Surrogate-model predictions for materials that may not exist (not first-principles results).

With ML-r2SCAN, we obtain for BeIn2SiS4 (No. 13) a hole mass of 0.66 m_e. Calculations on the Y6Cu6Ge2C3Se4 (11-21) surface (No. 189) with ML-r2SCAN+rVV10 yield a work function of 3.58 eV.